Values estimated by a neural network for materials that may not exist

Sr3Fe2(SO3)6 (R-3c) was studied in ML-r2SCAN+U, where its isochoric specific heat at 298 K equals 0.605 J/(g K).
Within ML-r²SCAN, rhombohedral Ti4CrFe (R-3) is found to have a highest plasma frequency of 2.55 eV.